Surrogate-model predictions

formula  theory  work of separation [J m-2]
Ti₃InN(110) on top of Ti₈C₅(0001)  ML-r²SCAN+rVV10  4.26
InAs(110) on top of HfS₂(0001)  ML-r²SCAN+rVV10  0.22
Na(110) on top of NiAs(10-11)  ML-r²SCAN+rVV10  1.4
Co₂MnGe(111) on top of Al(111)  ML-r²SCAN+rVV10  4.19